Estimated by a model fitted to DFT

Crystal, Method, Remark, Result
film of β-Ta2N(0001) on rhombohedral TlSbTe2(01-12), ML-r²SCAN+rVV10, this method failed a lab check: work of separation, interface separation energy 2.61 J/m2
film of body-centered cubic Li(110) on hexagonal ZnO(10-10), ML-r²SCAN+rVV10, this method failed a lab check: work of separation, interface separation energy 1.74 J/m2
film of tetragonal AgGaSe2(103) on orthorhombic BaZnOS(110), ML-r²SCAN+rVV10, -, interface separation energy 0.75 J/m2
film of rhombohedral HgIn(11-20) on hexagonal Ti2InN(0001), ML-r²SCAN+rVV10, -, interface separation energy 2.95 J/m2
film of face-centered cubic Al(100) on cubic Nb3Pt(100), ML-r²SCAN+rVV10, -, interface separation energy 4.1 J/m2
K(110) on Li-ended LiAlO2(101) (γ-LiAlO2 structure), ML-r²SCAN+rVV10, this method failed a lab check: a work of adhesion's change between two substrates, work of interfacial separation per unit area 0.38 J/m2
film of C11b TaNi2(001) on orthorhombic BiTi8O7(010), ML-r²SCAN+rVV10, -, interface separation energy 2.89 J/m2
film of α-Co2Si(100) on orthorhombic CaSO4(010), ML-r²SCAN+rVV10, this method failed a lab check: work of separation, interface separation energy 0.73 J/m2
Pnnm OsP2(001) on I-42d CuAlS2(101), ML-r²SCAN+rVV10, -, interface separation energy 1.45 J/m2
Ir(111)/CaTiO3(001) (orthorhombic perovskite type), ML-r²SCAN+rVV10, this method failed a lab check: a work of adhesion's change between two substrates, work of interfacial separation per unit area 1.16 J/m2
Fm-3m Pb(111) on Fm-3m TaC(100), ML-r²SCAN+rVV10, -, interface separation energy 1.12 J/m2
film of bcc Cr(110) on face-centered cubic Al(110), ML-r²SCAN+rVV10, -, interface separation energy 3.45 J/m2